Predictions of a model fitted to DFT for materials that may not exist (not calculations):

ML-r2SCAN shifted to the HSE06 gap run on rhombohedral RbLi6NbO6 in R-3m finished: theoretical maximum power conversion efficiency of a 0.5 μm thick solar cell from direct absorption = 0 %
ML-r2SCAN+rVV10 shifted to the HSE06 gap run on AgSbS2 in R-3 finished: theoretical maximum power conversion efficiency of a 0.5 μm thick solar cell from direct absorption = 15 %